Machine-learning estimates, not calculations

## P4/mmm FeNi(101) on P-6m2 MoC(11-20)
ML-r²SCAN+rVV10 results
work of separation: 4.3 J/m²

## film of Pb(111) on Sn-terminated 211 MAX-type Zr$_{2}$SnC(0001)
ML-r²SCAN+rVV10 results
remark: this method has passed no lab check, and failed one on pairs that react
work of separation: 1.5 J/m²

## BiTi$_{8}$O$_{7}$(010)/TlSbTe$_{2}$(0001)
ML-r²SCAN+rVV10 results
remark: this method failed a lab check: work of separation
work of separation: 0.5 J/m²

## film of Fe(110) on O-terminated delafossite-type PtCoO$_{2}$(01−11)
ML-r²SCAN+rVV10 results
remark: this method has passed no lab check, and failed one on pairs that react
work of separation: 3.2 J/m²

## PrHg(111)/ScNi$_{2}$(111)
ML-r²SCAN+rVV10 results
work of separation: 2.7 J/m²

## Fm-3m ThN(111) on R32 Ni3S2(21-31)
ML-r²SCAN+rVV10 results
work of separation: 3.4 J/m²

## zinc-blende BN(110)/ZnTe(110)
ML-r²SCAN+rVV10 results
work of separation: 0.3 J/m²

## MnIr(112)/Gd$_{2}$BiO$_{2}$(103)
ML-r²SCAN+rVV10 results
work of separation: 2.2 J/m²

## LuS(100)/Ir(100)
ML-r²SCAN+rVV10 results
work of separation: 3.9 J/m²

## film of Rh(001) on Al-terminated 312 MAX-type Ti$_{3}$AlC$_{2}$(0001)
ML-r²SCAN+rVV10 results
remark: this method has passed no lab check, and failed one on pairs that react
work of separation: 5.6 J/m²

## NbP(103)/TaS$_{3}$(10-1)
ML-r²SCAN+rVV10 results
work of separation: 0.6 J/m²

## film of CuPd(110) on HfO$_{2}$(−111) (baddeleyite type)
ML-r²SCAN+rVV10 results
remark: this method failed a lab check: a work of adhesion's change between two substrates
work of separation: 1.2 J/m²

## Co$_{2}$FeAl(110)/Ag$_{2}$GeO$_{3}$(001)
ML-r²SCAN+rVV10 results
remark: this method failed a lab check: work of separation
work of separation: 2.5 J/m²

## film of Rh(001) on Pt-terminated delafossite-type PtCoO$_{2}$(0001)
ML-r²SCAN+rVV10 results
remark: this method has passed no lab check, and failed one on pairs that react
work of separation: 5.5 J/m²

## I41md NbP(001) on Fm-3m TiC(100)
ML-r²SCAN+rVV10 results
work of separation: 3.2 J/m²

## TmIn$_{3}$(110)/BaAu$_{2}$P$_{4}$(001)
ML-r²SCAN+rVV10 results
remark: this method failed a lab check: work of separation
work of separation: 1.8 J/m²